Nb3Pb on Ge(001); ML-r2SCAN; interface energy 0.5 J/m²